At the ML-r²SCAN+rVV10 with HSE06 band edges level, Fm-3m ScS(100) on Pnma Ca2SiO4(100), fit 2 (remark: this method failed a lab check) shows an E_c − E_F at the interface of 1.3 eV. According to ML-HSE06 hybrid DFT, As2Se5Zn2 (space group P-3m1) has an optical dielectric constant of 17. According to ML-r2SCAN meta-GGA, the (10-10) surface of ThAl3C3 (space group P63/mmc) has a surface energy σ of 1.6 J m-2. According to ML-r²SCAN+rVV10, AsBrH12N12 (space group I4_1/amd) has an electron effective mass of 1.1 m_e. According to ML-r2SCAN meta-GGA, HfO8Ti3 (space group P-1) has an optical dielectric constant of 6.2. At the ML-r²SCAN with HSE06's shift level, non-crystalline Ge28.9Si3.1Sr2O66 (remark: a learned potential made the glass; this method failed a lab check) shows an estimated E_Tauc of 4.7 eV. According to ML-r²SCAN+rVV10, Pt3Sn(111) on a corundum-type Al2O3(01−12) substrate (remark: this method failed a lab check) has a work of separation W_sep of 1.2 J m-2. At the ML-r²SCAN+rVV10 level, Pt8Te7 (space group R3m) shows an E_form of -0.3 eV atom⁻¹. At the ML-r²SCAN+U level, V3Cd6CuNiO13 (space group P2/c) shows an estimated band-gap energy of 0.5 eV. According to ML-HSE06 hybrid DFT, V on Mn's site in Mn5Ge3Pt2O15 (space group Pnma) (remark: further charges may be stable) has a (+1/0) CTL above the VBM of 1.7 eV. At the ML-r²SCAN+rVV10 level, LiMg2InSe2S2 (space group Pmc21) shows a shear modulus of elasticity of 17 GPa. According to ML-r2SCAN meta-GGA, HfO7Si2Zn (space group C2) (temperature: 300 K) has an isotopically pure κ_ph of 3 W/m·K. According to ML-HSE06 hybrid DFT, As2Hf3S4Te10 (space group C2/m) has an estimated band-gap energy of 0.5 eV. At the ML-r²SCAN+rVV10 with HSE06 band edges level, ML phosphorene/Mo(100) (remark: this method failed a lab check) shows an E_c − E_F at the interface of 0.8 eV. According to ML-r²SCAN with HSE06 band edges, PdH on c-BN(110) (remark: this method failed a lab check) has an E_c − E_F at the interface of 3.2 eV. According to ML-HSE06 + spin-orbit coupling, the ZnxCd1−xSe (x = 0.4375)/AlAs1−xPx (x = 0.4375) heterojunction (substrate: GaAs0.1875P0.8125(001)) (remark: this method failed a lab check) has a conduction band offset E_c(AlAs0.5625P0.4375) − E_c(Zn0.4375Cd0.5625Se) of 0.3 eV.